Throughout this document, values are a machine-learned model's estimates of what the named functional would produce, not calculations or measurements. Some random noise has been added.

Estimated HSE06 puts the neutral complex binding energy for substitutional Sc on the Si site in the first coordination shell of interstitial Mn in Si at about 2.2 eV.
For a system consisting of the first-neighbour pair formed by Li occupying one Si site and a single As atom replacing Si in SiGe, ordered as zinc blende (the real alloy is random), the estimated HSE06 complex binding energy (sum of the two neutral formation energies minus that of the neutral pair) is 1.17 eV.
What does estimated HSE06 give for the cumulative binding energy of a monovacancy with one Si and three Bi substituted in its first shell in Ge (remark: all defects neutral)? about 4.7 eV.
The estimated HSE06 data give the trap binding energy (last interstitial only, all species neutral, positive if trapped) for the defect in Si made by adding an interstitial Ni atom to a complex of one vacancy and one P on adjoining lattice sites as about 3.8 eV.
The pair binding energy that estimated HSE06 assigns to the C_Si substitutional defect and a single Pt interstitial side by side in SiGe, ordered as zinc blende (the real alloy is random) (remark: all defects neutral) is 0.2 eV.
Here the attachment energy (one extra neutral interstitial joining a neutral cluster, positive if bound) for an interstitial Mo atom added to the Ge3V complex in Si (Fd-3m) is given by estimated HSE06 as about 2.94 eV.
Method: estimated HSE06; property: sequential binding energy (energy with which the preformed neutral cluster holds one further neutral interstitial); structure: Ge containing the Pt_i defect attached to the vacancy-centred SbV cluster; value: 3.5 eV.
At the estimated HSE06 level, the defect binding energy (pair and separate parts all uncharged, positive means bound) for the 1NN complex of Ni on a host lattice site with one Sn atom in place of a host Si atom in Si is -0.15 eV.
If you need the full dissociation energy (cost of separating the cluster into a vacancy and individual dopants, all neutral) for a complex of one vacancy and one Te and two Se on adjoining lattice sites in Ge (Fd-3m), estimated HSE06 gives 6.70 eV.
